# Approximate values from a learned model for possibly hypothetical materials

LiBa4Ta3O12 (Im-3m); ML-r2SCAN+U; bulk modulus 126 GPa